Surrogate-model predictions

I4/mmm TiH2(101) on I4/mcm Mo5Ge3(101) by ML-estimated r2SCAN+rVV10 → work of separation 2.92 J/m2
I41/amd TiO2(112) on Fm-3m Rb2S(110) by ML-estimated r2SCAN+rVV10 → work of separation 0.61 J/m2